Zn$_{0.8125}$Cd$_{0.1875}$O/Ga$_{0.3125}$Al$_{0.6875}$N heterojunction, coherently strained to (0001)-oriented Cd$_{0.0625}$Zn$_{0.9375}$O / ML-HSE06 + SOC (remark: this method failed a lab check) / electron barrier from the first layer into the second: 1.50 eV